Estimated by a model fitted to DFT

Compound	Symmetry	System	Theory	Remark	Result
polar orthorhombic HfO2	Pca21	single P atom replacing Hf next to the Li-on-Hf substitution	ML-estimated HSE06	-	pair binding energy (Li_Hf(0) + P_Hf(+1) → Li_Hf–P_Hf(+1)) 1.05 eV
wurtzite ZnO	-	Mn interstitial [0]	ML-r2SCAN	-	migration barrier 0.55 eV
c-Si	-	nearest-neighbor pair of interstitial Mn and Ag on the Si site	ML-HSE06	-	binding energy of the complex formed via Ag_Si(-1) + Mn_i(0) → Ag_Si–Mn_i(-1) 1.85 eV
BeO	P63mc	migration of interstitial Ti, wurtzite, charge +4	ML-HSE06	-	migration barrier 2.57 eV
Hf0.5Zr0.5O2 in hafnia's polar orthorhombic form, with Hf and Zr in alternate (001) planes	-	Ge_Zr-H_i complex	estimated HSE06	-	complex binding energy with E_F at the conduction band's bottom -1.8 eV
zircon, ZrSiO4	-	Re on Zr's site next to a vacancy of O	ML-estimated HSE06	-	binding energy with the Fermi level at the valence band's top -1.8 eV
α-quartz SiO2	-	complex of substitutional P on the Si site and the Zn_Si substitutional defect at nearest-neighbour separation	estimated HSE06	-	complex binding energy with E_F at the conduction band's bottom -0.52 eV
bixbyite Sc2O3	-	Al_Sc-Sn_Sc pair	ML-predicted HSE06	shallow levels aren't counted	transition level above valence band (+1/-1) 4.29 eV
monoclinic ZrO2	-	nearest-neighbour pair of the Cr_i defect and one Si atom in place of a host Zr atom	surrogate HSE06	-	binding energy (positive if they attract) (between neutral defects) 1.15 eV
zinc-blende SiGe	F-43m	first-neighbour pair formed by Sb occupying one Si site and one N atom in place of a host Ge atom, an ordered alloy	ML-HSE06	-	defect-pair binding energy for N_Ge(-1) + Sb_Si(+1) → N_Ge–Sb_Si(0) 1.29 eV
InP	F-43m	interstitial Cr diffusion, zinc-blende, charge +2	surrogate r2SCAN	-	migration barrier 0.98 eV
bixbyite In2O3	-	Be at a site normally held by In and the Li-on-In substitution side by side	ML-estimated HSE06	shallow levels aren't counted	energy of the -1/-2 transition above the valence band top 1.95 eV
β-Ga2O3	-	diffusing Sn interstitials [0]	ML-estimated HSE06	-	energy barrier for diffusion (excluding formation) 0.52 eV
α-Al2O3	-	complex of Cu at an interstitial site and a single Na interstitial at nearest-neighbour separation	ML-HSE06	shallow levels aren't counted	+4/+3 charge-state transition energy above the VBM 0.46 eV
hexagonal La2O3	P-3m1	indium in place of one lanthanum atom beside substitutional germanium on the lanthanum sublattice	ML-predicted HSE06	shallow levels aren't counted	-3/-5 ionization level above the VBM 4.88 eV
3C-SiC	F-43m	first-neighbour pair formed by the O-on-Si substitution and Be substituting for Si	ML-HSE06	shallow levels aren't counted	0/-1 charge-state transition energy above the VBM 1.74 eV
fluorite CaF2	-	Ta_Ca + V_Ca complex in the +1 charge state	ML-r2SCAN	-	kinetic barrier to long-range diffusion 2.94 eV
crystalline InGaZnO4, with Ga and Zn ordered in rows	-	As_O-Be_Zn complex	surrogate HSE06	-	defect-pair binding energy for As_O(0) + Be_Zn(0) → As_O–Be_Zn(0) 0.59 eV
diamond	-	one F atom in place of a host C atom in the first coordination shell of the F-on-C substitution	surrogate HSE06	-	neutral binding energy 7.08 eV
2H-WS2	-	H at an interstitial site next to a single Ge atom replacing W	surrogate HSE06	-	charge-neutral pair binding energy 1.78 eV
Cu2O	Pn-3m	O vacancy paired with interstitial Li	ML-estimated HSE06	-	binding energy with the Fermi level at the valence band's top 0.24 eV
h-BN	P63/mmc	first-neighbour pair formed by the Zr-on-B substitution and Ti occupying one B site	ML-predicted HSE06	-	pair binding energy for a Fermi level at mid-gap 0.65 eV
rhombohedral perovskite LaAlO3	-	Zr substituting for Al immediately neighbouring one F atom in an interstitial position	estimated HSE06	-	charge-neutral pair binding energy 5 eV
wurtzite GaN	-	Al replacing a Ga atom paired with a Mn atom at an interstitial site	estimated HSE06	-	neutral complex dissociation energy 0.06 eV
zircon-type HfSiO4	-	1NN complex of the C-on-Hf substitution with a vacancy left by a missing Si atom	estimated HSE06	shallow levels aren't counted	+2/+1 ionization level above the VBM 0.49 eV
magnesia	-	pair made of a lithium interstitial defect and a vanadium interstitial defect	ML-HSE06	-	binding energy of the complex (neutral defects, energy cost of separating the pair) 0.55 eV
GaSb	-	La_int [+3], zinc-blende	estimated r2SCAN	-	kinetic barrier to long-range diffusion 1.39 eV
tetragonal SrTiO3	-	nearest-neighbor pair of antimony at a titanium site and molybdenum at a strontium site	surrogate HSE06	-	binding energy evaluated at the conduction band's bottom 0.22 eV
bulk 2H-MoS2	-	La substituting for Mo next to Mn substituting for Mo	surrogate HSE06	shallow levels aren't counted	transition level below conduction band (0/-1) 0.6 eV
bixbyite Y2O3	-	one O atom in an interstitial position with a single Ag atom replacing Y as its nearest neighbour	estimated HSE06	shallow levels aren't counted	thermodynamic +1/0 level above the valence band 0.85 eV
rutile SnO2	P42/mnm	Mo on Sn's site next to interstitial Co	ML-HSE06	shallow levels aren't counted	location of ε(+4/+3) above the valence band edge 1.08 eV
zinc-blende ZnS	-	titanium at a zinc site paired with a Cu_i interstitial	estimated HSE06	-	pair binding energy (Ti_Zn(0) + Cu_i(+1) → Ti_Zn–Cu_i(+1)) 0.5 eV